ML-RPBE predicts that the (001) tetragonal Rh₂CuAl surface (P4/mmm) has a DFT-RPBE adsorption energy E_ads of H of -0.43 eV.

ML-RPBE predicts that the (10-1) monoclinic HfTiIr₂As₂ surface (Pm) has a DFT-RPBE adsorption energy E_ads of O of -1.10 eV.

an ML model of the study of adsorption in HSE06+D4 (starting from r2SCAN's structures) gives the (010) face of orthorhombic iron(III) antimonate (FeSbO₄) (Cmmm) an adsorption energy E_ads of OH calculated using HSE06 with the D4 dispersion correction of 2.30 eV.

an ML model of the study of adsorption in HSE06 (starting from r2SCAN+rVV10's structures) gives the (110) orthorhombic CrNb₄O₈ surface (Cmc2₁) a DFT-HSE06 adsorption energy of atomic oxygen of -0.87 eV.

ML-RPBE gives the (110) cubic Fe₂HfAl surface (Fm-3m) an energy of adsorption of CH₃ (GGA-RPBE) of 0.23 eV.

an ML model of the study of adsorption in HSE06 (starting from r2SCAN's structures) predicts that the (110) tetragonal Al₂SnTe surface (I-42d) has an OH adsorption energy (HSE06) of -0.97 eV.

ML-r2SCAN predicts that the (201) tetragonal Y₂RhSi₂ surface (P4/mbm) has a ΔE_H* (r2SCAN) of -0.92 eV.

ML-RPBE predicts that the (001) tetragonal GdOs₂Al₂Zr surface (P4/mmm) has a DFT-RPBE adsorption energy E_ads of C of 2.06 eV.

ML-RPBE gives the (011) orthorhombic Y₃PdPt₂In₂Sn surface (Amm2) an energy of adsorption of OH (GGA-RPBE) of -1.46 eV.

ML-RPBE predicts that the (221) orthorhombic CaGa₅Si₃ surface (Cmcm) has a DFT-RPBE adsorption energy E_ads of H of -0.20 eV.

an ML model of the study of adsorption in HSE06 (starting from r2SCAN's structures) gives the (130) orthorhombic Zr₄PtC₂ surface (Cmcm) a DFT-HSE06 adsorption energy of atomic nitrogen of -2.39 eV.

ML-RPBE gives the (31-1) monoclinic Sn₆Te₅S surface (C2/m) a DFT-RPBE adsorption energy E_ads of C of 4.69 eV.